Calculated results with some random noise added

monoclinic HfO2, Ca_Hf-N_O pair; approximate HSE06 (remark: the host may rearrange around Ca_Hf–N_O(+4); Ca_Hf–N_O(+4) may not be converged; the host may rearrange around Ca_Hf(0)); stabilization energy of the pair in Ca_Hf(0) + N_O(+4) → Ca_Hf–N_O(+4): 1.97 eV
crystalline InGaZnO4, with Ga and Zn ordered in rows, F_O-Li_Zn complex; approximate HSE06; pair binding energy at total charge 0: 0.39 eV
monoclinic ZrO2, Cl_O bound to a nearest-neighbour O vacancy with charge +3; approximate r2SCAN; hopping barrier for long-range diffusion (within the (1 0 0) plane): 1.86 eV
rutile GeO2, F substituting for O directly beside the Sb_Ge substitutional defect; approximate HSE06; reaction energy gain for F_O(+1) + Sb_Ge(+1) → F_O–Sb_Ge(+2): -0.63 eV
wurtzite AlN, Y-on-Al substitution next to an empty N lattice site; approximate HSE06; ε(0/-1) referenced to the valence band edge: 4.59 eV
4H-SiC, nearest-neighbor pair of an extra, interstitial O atom and a N_C substitution; approximate HSE06; thermodynamic +1/-1 level above the valence band: 2 eV
zinc-blende SiGe (F-43m), hydrogen interstitial, an ordered alloy; approximate HSE06; +1/-1 charge-state transition energy above the VBM: -0.01 eV
wurtzite GaN (P63mc), Mn_Ga-Si_Ga complex; approximate HSE06; reaction energy gain for Mn_Ga(+1) + Si_Ga(+1) → Mn_Ga–Si_Ga(+2): -0.29 eV
Ru, vacancy-mediated Al_Ru (V_Ru partner), hcp; approximate r2SCAN; hopping barrier for long-range diffusion (in all three dimensions): 2.26 eV
β-Ga2O3, Cl_O-Ti_Ga pair; approximate HSE06; E(+2/+1) − E_VBM: 2.97 eV
zinc-blende GaAs, nearest-neighbour configuration of the H interstitial and Cu substituting for Ga; approximate HSE06; binding energy with the Fermi level at mid-gap: 1.1 eV
theta-Al2O3 (C2/m), F_O-F_O complex; approximate HSE06; depth of the +2/0 level below the CBM: 0.59 eV
hafnon, HfSiO4, substitutional F on the O sublattice next to a vacancy on the Hf site; approximate HSE06; energy lowering upon pairing, F_O(+1) + v_Hf(-2) → F_O–v_Hf(-1): 1.67 eV
bixbyite Sc2O3, complex of Al substituting for Sc and a N_O substitution; approximate HSE06 (remark: the host may rearrange around Al_Sc–N_O(+3)); E(+4/+3) − E_VBM: 1.28 eV
ZnSe (F-43m), Ca on the Zn site paired with a Zn vacancy with charge -2, zinc-blende; approximate HSE06 (remark: The r2SCAN search in 128 sites also met a path whose top is at only about 1.3 eV); activation energy for migration (in all three dimensions): 1.67 eV
CuAu-type InGaAs2, complex of C substituting for As and a H interstitial, an ordered alloy; approximate HSE06; binding energy (positive if they attract) (C_As(-1) + H_i(+1) → C_As–H_i(0)): 1.2 eV